# Values estimated by a neural network for known or invented materials (not first-principles results)

When the (01-12) surface of CuInO3 (R3m) is calculated with ML-r²SCAN, the γ_surf is 0.83 J m⁻². When Mg2Si2AsSb3(101) surface (C2, no. 5) is calculated with ML-r²SCAN, the γ_surf is 0.60 J m⁻².